Predictions of a model fitted to DFT for known or invented materials (not simulated directly)

Cu2O(111)/Rh(111) interface by ML-r2SCAN+rVV10 with HSE06 band edges -> n-type barrier height 1.09 eV
NaTaO3(120)/Pd(001) interface by ML-r2SCAN+rVV10 with HSE06 band edges -> n-type barrier height 0.82 eV
SrO(001)/TiAl(101) interface by ML-r2SCAN+rVV10 with HSE06 band edges -> n-type barrier height 1.02 eV
Fe(110) on PbF2(111) (fluorite structure) by ML-r2SCAN+rVV10 with HSE06 band edges -> n-type barrier height 2.25 eV
YOF(0001)/Ni(111) interface by ML-r2SCAN+rVV10 with HSE06 band edges -> n-type barrier height 3.14 eV
tetragonal zirconia-type ZrO2(101)/CuZn(110) interface by ML-r2SCAN+rVV10 with HSE06 band edges -> n-type barrier height 1.60 eV
LaPO4(010)/Pd(111) interface by ML-r2SCAN+rVV10 with HSE06 band edges -> n-type barrier height 4.29 eV
TiAl(101) on Ga2O3(01−12) (corundum structure) by ML-r2SCAN+rVV10 with HSE06 band edges -> n-type barrier height 0.51 eV